Estimates for ideal, clean interfaces

Q: What does ML-r2SCAN+rVV10 give for monoclinic Al2O3(100) deposited on orthorhombic K2SO4(001)?
A: The work of separation is 0.38 J/m².

Q: What does ML-r2SCAN+rVV10 give for TaN(11-20) [P-6m2] deposited on orthorhombic Si2N2O(100) (remark: this method failed a lab check: work of separation)?
A: The work of separation is 3.59 J/m².

Task: estimate the ML-r2SCAN+rVV10 result for cubic ZrRu(100) deposited on orthorhombic AlGaN2(010) [wurtzite (10-10)] (remark: this method failed a lab check: work of separation).
Answer: work of separation 3.11 J/m²

Task: estimate the ML-r2SCAN+rVV10 result for Fd-3m SrPd2(111) on Pm-3n Cr3Si(111).
Answer: work of separation 2.64 J/m²

Q: What does ML-r2SCAN+rVV10 give for orthorhombic GeSe(100) deposited on orthorhombic Sb2Se3(100)?
A: The work of separation is 0.27 J/m².

Q: What does ML-r2SCAN+rVV10 give for CaF2-type NiSi2(111) deposited on cubic CaTe(100) (remark: this method failed a lab check: work of separation)?
A: The work of separation is 0.6 J/m².

Q: What does ML-r2SCAN+rVV10 give for Im-3m W(110) on Fd-3m Ge(111) (remark: this method failed a lab check: work of separation)?
A: The work of separation is 3.13 J/m².

Task: estimate the ML-r2SCAN+rVV10 result for inverse perovskite Ti3InN(111) deposited on cubic CdS(110) (remark: this method failed a lab check: work of separation).
Answer: work of separation 2.21 J/m²

Task: estimate the ML-r2SCAN+rVV10 result for orthorhombic CaBr2(110) deposited on tetragonal TeO2(101).
Answer: work of separation 0.26 J/m²

Q: What does ML-r2SCAN+rVV10 give for tetragonal TiAl(101) deposited on chalcopyrite AgAlTe2(101) (remark: this method failed a lab check: work of separation)?
A: The work of separation is 1.46 J/m².

Task: estimate the ML-r2SCAN+rVV10 result for Bi(0001) on an YTaO4(010) substrate (remark: this method failed a lab check: a work of adhesion's change between two substrates).
Answer: work of separation 0.36 J/m²

Task: estimate the ML-r2SCAN+rVV10 result for cubic PbTe(110) deposited on orthorhombic La2TiO5(001).
Answer: work of separation 0.65 J/m²

Task: estimate the ML-r2SCAN+rVV10 result for β-Co(110) deposited on B2 NdCd(110).
Answer: work of separation 3.18 J/m²

Task: estimate the ML-r2SCAN+rVV10 result for tetragonal CuAu(110) deposited on TiSi2(001) [Cmcm].
Answer: work of separation 2.63 J/m²

Q: What does ML-r2SCAN+rVV10 give for B32 LiGa(100) deposited on monoclinic Ni3Sn4(001)?
A: The work of separation is 1.56 J/m².

Task: estimate the ML-r2SCAN+rVV10 result for FeB-type ZrGe(001) deposited on orthorhombic ZrTe5(010).
Answer: work of separation 1.04 J/m²

Q: What does ML-r2SCAN+rVV10 give for cubic ZrRu(111) deposited on cubic Pd13Te3(111)?
A: The work of separation is 4.52 J/m².

Task: estimate the ML-r2SCAN+rVV10 result for orthorhombic BaMgF4(010) deposited on orthorhombic Sb2Se3(101).
Answer: work of separation 0.2 J/m²

Task: estimate the ML-r2SCAN+rVV10 result for Be(0001) on an α-cristobalite-structured SiO2(001) substrate (remark: this method failed a lab check: a work of adhesion's change between two substrates).
Answer: work of separation 1.8 J/m²

Task: estimate the ML-r2SCAN+rVV10 result for Pna21 CdP2(010) on P41212 SiO2(001).
Answer: work of separation 1.85 J/m²

Q: What does ML-r2SCAN+rVV10 give for I41/amd YSi2(101) on P21/m HfTe3(001)?
A: The work of separation is 0.96 J/m².

Q: What does ML-r2SCAN+rVV10 give for Pb(111) on a SnO2-ended BaSnO3(001) substrate (remark: this method failed a lab check: a work of adhesion's change between two substrates)?
A: The work of separation is 0.95 J/m².

Task: estimate the ML-r2SCAN+rVV10 result for hexagonal Zr5Si3(10-11) deposited on rhombohedral KSmS2(10-14) (remark: this method failed a lab check: work of separation).
Answer: work of separation 1.39 J/m²

Q: What does ML-r2SCAN+rVV10 give for CsCl-type TiTc(110) deposited on tetragonal AlInAs2(100) [zincblende (110)] (remark: this method failed a lab check: work of separation)?
A: The work of separation is 2.56 J/m².

Q: What does ML-r2SCAN+rVV10 give for tetragonal Pt2Si(100) deposited on hexagonal Be(0001)?
A: The work of separation is 3.27 J/m².

Q: What does ML-r2SCAN+rVV10 give for Fd-3m HfW2(110) on R-3m TlErS2(0001) (remark: this method failed a lab check: work of separation)?
A: The work of separation is 1.54 J/m².

Q: What does ML-r2SCAN+rVV10 give for orthorhombic Ni3B(011) deposited on t-ZrO2(001) (remark: this method failed a lab check: work of separation)?
A: The work of separation is 1.71 J/m².

Q: What does ML-r2SCAN+rVV10 give for NaCl-type InTe(110) deposited on cubic GeTe(110) (remark: this method failed a lab check: work of separation)?
A: The work of separation is 0.82 J/m².

Q: What does ML-r2SCAN+rVV10 give for rhombohedral Bi(01-15) deposited on rhombohedral YOF(0001) (remark: this method failed a lab check: work of separation)?
A: The work of separation is 0.19 J/m².

Task: estimate the ML-r2SCAN+rVV10 result for hexagonal Ba4Ta2O9(0001) deposited on hexagonal K3Sb(0001).
Answer: work of separation 0.8 J/m²

Q: What does ML-r2SCAN+rVV10 give for Ca(111) on a C54-structured TiSi2(010) substrate (remark: this method has passed no lab check, and failed one on pairs that react)?
A: The work of separation is 2.03 J/m².

Q: What does ML-r2SCAN+rVV10 give for TiSi2(001) [Fddd] deposited on ε-Ni3N(0001)?
A: The work of separation is 4.77 J/m².